These calculated values have been blurred a little, so none is exact.

The approximate HSE06+SOC result for the barrier height for holes going from the first layer to the second layer of Al0.5Ga0.5As0.9375P0.0625/GaAs on GaAs(110) is -0.40 eV.
Within approximate HSE06+SOC, the barrier height for holes going from the first layer to the second layer for the interface of AlAsP (P fraction 0.125) with GaAsP (P fraction 0.25), strained to AlAs (001) comes to about -0.66 eV.
Next is the interface of BiYO$_3$ with BaSnO$_3$, strained to BaSnO$_3$ (001), where approximate dielectric-dependent hybrid+SOC puts the barrier height for holes going from the first layer to the second layer at about 1.1 eV.
For reference, the approximate HSE06+SOC barrier height for holes going from the first layer to the second layer for the interface of AlGaAs (Al fraction 0.3125) with InAlAs (In fraction 0.0625), strained to GaAs (001) is about 0.49 eV.
With exchange and correlation described by approximate HSE06+SOC, the barrier height for holes going from the first layer to the second layer for the interface of ZnMgTe (Zn fraction 0.3125) with CdSTe (Te fraction 0.75), strained to CdTe (001) is -0.2 eV.
We consider InP0.6875Sb0.3125/CdSe on GaSb(110), for which the approximate HSE06+SOC barrier height for holes going from the first layer to the second layer is about 1.09 eV.
